Surrogate-model predictions

Formula & Functional & Remark & Result \\
\hline
Cmcm ScGe(001) on Im-3m Li(100) & ML-estimated r²SCAN+rVV10 & - & ideal work of separation (W$_{sep}$) 1.45 J/m^2 \\
RhTe(10$\bar{1}$0)/Ba$_5$Ta$_4$O$_{15}$(0001) stack & ML-estimated r²SCAN+rVV10 & this method failed a lab check: work of separation & ideal work of separation (W$_{sep}$) 0.32 J/m^2 \\
Tc(0001)/Li$_3$Sb(100) stack & ML-estimated r²SCAN+rVV10 & this method failed a lab check: work of separation & ideal work of separation (W$_{sep}$) 1.9 J/m^2 \\
Fm-3m Pt(110) on Fd-3m LuRh2(110) & ML-estimated r²SCAN+rVV10 & - & ideal work of separation (W$_{sep}$) 4.44 J/m^2 \\
cubic La(111)/Bi$_2$Te$_2$Se(0001) stack & ML-estimated r²SCAN+rVV10 & this method failed a lab check: work of separation & ideal work of separation (W$_{sep}$) 1.75 J/m^2 \\
NaCl(001) (rock salt structure)/Ti(0001) interface & ML-estimated r²SCAN+rVV10 & this method failed a lab check: a work of adhesion's change between two substrates & separation work 0.55 J/m^2 \\
YH$_2$(111)/HoTl(110) stack & ML-estimated r²SCAN+rVV10 & - & ideal work of separation (W$_{sep}$) 1.51 J/m^2 \\
Sb$_2$S$_3$(100)/CaGeN$_2$(001) stack & ML-estimated r²SCAN+rVV10 & - & ideal work of separation (W$_{sep}$) 0.85 J/m^2 \\
CoSi$_2$(110)/BiO$_2$(100) stack & ML-estimated r²SCAN+rVV10 & this method failed a lab check: work of separation & ideal work of separation (W$_{sep}$) 1.25 J/m^2 \\
Hf$_3$AlN(010)/NiTiO$_3$(0001) stack & ML-estimated r²SCAN+rVV10 & this method failed a lab check: work of separation & ideal work of separation (W$_{sep}$) 2.92 J/m^2 \\
Bi$_3$Se$_4$(0001)/BP(100) stack & ML-estimated r²SCAN+rVV10 & this method failed a lab check: work of separation & ideal work of separation (W$_{sep}$) 1.08 J/m^2 \\
ScB$_{12}$(111)/RuO$_2$(101) stack & ML-estimated r²SCAN+rVV10 & - & ideal work of separation (W$_{sep}$) 3.87 J/m^2 \\
NiSi$_2$(110) (fluorite structure)/Cd(0001) interface & ML-estimated r²SCAN+rVV10 & this method has passed no lab check, and failed one on pairs that react & separation work 1.26 J/m^2 \\
Pt(001) on Mg-ended MgB2(0001) (aluminium diboride structure) & ML-estimated r²SCAN+rVV10 & this method has passed no lab check, and failed one on pairs that react & separation work 4.84 J/m^2 \\
Ti$_2$GaN(0001)/AgInTe$_2$(110) stack & ML-estimated r²SCAN+rVV10 & this method failed a lab check: work of separation & ideal work of separation (W$_{sep}$) 2.54 J/m^2 \\
FeNi$_3$(100)/NbGe$_2$(10$\bar{1}$0) stack & ML-estimated r²SCAN+rVV10 & - & ideal work of separation (W$_{sep}$) 3.91 J/m^2 \\